Estimated by a model fitted to DFT

[ML-HSE06 hybrid DFT] InGaZnO4 (P2/m), Li on Zn's site next to Sb on Zn's site, an ordered alloy: binding energy E_b for neutral defects (energy released on pairing) = 2.89 eV
[ML-estimated HSE06 hybrid DFT] baddeleyite-type HfO2, Be-C pair (Be_Hf–C_O): binding energy E_b for Be_Hf (q = -2) + C_O (q = +6) -> (Be_Hf-C_O) (q = +4) (energy released on pairing) = 5.16 eV
[estimated HSE06 hybrid DFT] rutile (TiO2), Ga-Se pair (Ga_Ti–Se_O): binding energy E_b for E_F at midgap (energy released on pairing) = 0.29 eV
[ML-predicted HSE06 hybrid DFT] Si, Sn-Mn pair (Sn_Si–Mn_i): binding energy E_b for Sn_Si (q = 0) + Mn_i (q = +1) -> (Sn_Si-Mn_i) (q = +1) (energy released on pairing) = 0.17 eV
[ML-predicted HSE06 hybrid DFT] wurtzite GaN (P63mc), P on N's site next to Y on Ga's site: binding energy E_b for P_N (q = +1) + Y_Ga (q = 0) -> (P_N-Y_Ga) (q = +1) (energy released on pairing) = -0.18 eV
[ML-estimated HSE06 hybrid DFT] alpha-Al2O3, P-Cu pair (P_Al–Cu_i): binding energy E_b for P_Al (q = +2) + Cu_i (q = +2) -> (P_Al-Cu_i) (q = +4) (energy released on pairing) = -1.25 eV
[surrogate HSE06 hybrid DFT] tetragonal SrTiO3, Fe-Hf pair (Fe_Ti–Hf_Sr): binding energy E_b for Fe_Ti (q = +1) + Hf_Sr (q = +2) + h⁺ -> (Fe_Ti-Hf_Sr) (q = +4) (energy released on pairing) = 0.01 eV
[ML-HSE06 hybrid DFT] GaAs, I-Lu pair (I_As–Lu_Ga): binding energy E_b for E_F at midgap (energy released on pairing) = 0.17 eV
[estimated HSE06 hybrid DFT] MgO, Cl-F pair (Cl_O–F_i): binding energy E_b for Cl_O (q = +1) + F_i (q = 0) -> (Cl_O-F_i) (q = +1) (energy released on pairing) = 0.39 eV
[ML-predicted HSE06 hybrid DFT] ZnTe, Sr-Mn pair (Sr_Zn–Mn_i): binding energy E_b for Sr_Zn (q = 0) + Mn_i (q = +1) -> (Sr_Zn-Mn_i) (q = +1) (energy released on pairing) = 0.21 eV
[ML-predicted HSE06 hybrid DFT] GaP, F-C pair (F_P–C_i): binding energy E_b for neutral defects (energy released on pairing) = 2.88 eV
[ML-estimated HSE06 hybrid DFT] monoclinic Ga2O3, N-Te pair (N_O–Te_O): binding energy E_b for E_F at midgap (energy released on pairing) = 0.83 eV
[surrogate HSE06 hybrid DFT] CuAu-I ordered InGaAs2 (P-4m2), Ca on In's site next to Mg on In's site, an ordered alloy: binding energy E_b for Ca_In (q = -1) + Mg_In (q = -1) -> (Ca_In-Mg_In) (q = -2) (energy released on pairing) = -0.32 eV
[estimated HSE06 hybrid DFT] hexagonal La2O3 (P-3m1, trigonal), Li-Si pair (Li_La–Si_La): binding energy E_b for Li_La (q = -2) + Si_La (q = +1) -> (Li_La-Si_La) (q = -1) (energy released on pairing) = 0.54 eV
[ML-HSE06 hybrid DFT] BN (F-43m), La on B's site next to Zn on B's site: binding energy E_b for La_B (q = 0) + Zn_B (q = -1) -> (La_B-Zn_B) (q = -1) (energy released on pairing) = -0.06 eV
[surrogate HSE06 hybrid DFT] wurtzite AlN (P63mc), Be on Al's site next to Nb on Al's site: binding energy E_b for E_F at midgap (energy released on pairing) = 1.25 eV
[ML-predicted HSE06 hybrid DFT] InP, Ga-K pair (Ga_P–K_In): binding energy E_b for Ga_P (q = +1) + K_In (q = -1) -> (Ga_P-K_In) (q = 0) (energy released on pairing) = 1.47 eV
[ML-estimated HSE06 hybrid DFT] rutile SnO2 (P42/mnm), P on Sn's site next to Ta on Sn's site: binding energy E_b for E_F at midgap (energy released on pairing) = -0.06 eV
[surrogate HSE06 hybrid DFT] β-Si3N4 (P6_3/m, hexagonal), Al-Fe pair (Al_Si–Fe_i): binding energy E_b for Al_Si (q = -1) + Fe_i (q = 0) -> (Al_Si-Fe_i) (q = -1) (energy released on pairing) = 0.18 eV
[surrogate HSE06 hybrid DFT] α-quartz SiO2, Hf-Nb pair (Hf_Si–Nb_Si): binding energy E_b for Hf_Si (q = 0) + Nb_Si (q = 0) -> (Hf_Si-Nb_Si) (q = 0) (energy released on pairing) = 0.23 eV
[ML-HSE06 hybrid DFT] m-ZrO2, Y-Cu pair (Y_Zr–Cu_i): binding energy E_b for neutral defects (energy released on pairing) = 4.57 eV
[estimated HSE06 hybrid DFT] 2H-MoS2 (P6_3/mmc, hexagonal), Hf-Sc pair (Hf_Mo–Sc_Mo): binding energy E_b for neutral defects (energy released on pairing) = 0.22 eV
[ML-estimated HSE06 hybrid DFT] C (Fd-3m), La on C's site next to Si on C's site: binding energy E_b for La_C (q = 0) + Si_C (q = 0) -> (La_C-Si_C) (q = 0) (energy released on pairing) = -0.06 eV
[ML-predicted HSE06 hybrid DFT] α-quartz GeO2 (P3121), Se on O's site next to interstitial H: binding energy E_b for Se_O (q = 0) + H_i (q = +1) -> (Se_O-H_i) (q = +1) (energy released on pairing) = 0.22 eV
[estimated HSE06 hybrid DFT] 4H-SiC, S-Se pair (S_C–Se_C): binding energy E_b for S_C (q = 0) + Se_C (q = 0) -> (S_C-Se_C) (q = 0) (energy released on pairing) = 0.22 eV
[estimated HSE06 hybrid DFT] wurtzite BeO (P6_3mc, hexagonal), Re-Si pair (Re_Be–Si_Be): binding energy E_b for Re_Be (q = 0) + Si_Be (q = 0) -> (Re_Be-Si_Be) (q = 0) (energy released on pairing) = 1.38 eV
[ML-estimated HSE06 hybrid DFT] zircon-type HfSiO4, substitutional Y impurity at the Hf site next to vanadium in an interstitial position: binding energy E_b for Y_Hf (q = -1) + vanadium_i (q = +1) -> (Y_Hf-vanadium_i) (q = 0) (energy released on pairing) = 0.65 eV
[ML-estimated HSE06 hybrid DFT] tungstenite (WS2) (P6_3/mmc, hexagonal), Ge-Ni pair (Ge_W–Ni_i): binding energy E_b for neutral defects (energy released on pairing) = 1.31 eV
[ML-HSE06 hybrid DFT] HfZrO4 (Pc), Mg on Hf's site next to interstitial Li, an ordered alloy: binding energy E_b for E_F at the CBM (energy released on pairing) = 0.33 eV
[surrogate HSE06 hybrid DFT] Ge, Be-Ni pair (Be_i–Ni_i): binding energy E_b for Be_i (q = 0) + Ni_i (q = 0) -> (Be_i-Ni_i) (q = 0) (energy released on pairing) = 0.43 eV
[ML-estimated HSE06 hybrid DFT] zincblende SiGe, Sc-vacancy pair (Sc_Si–V_Si), ordered arrangement of the alloy atoms: binding energy E_b for Sc_Si (q = -1) + V_Si (q = -1) -> (Sc_Si-V_Si) (q = -2) (energy released on pairing) = 0.07 eV
[surrogate HSE06 hybrid DFT] wurtzite ZnO (P63mc), interstitial Co next to interstitial H: binding energy E_b for neutral defects (energy released on pairing) = -0.33 eV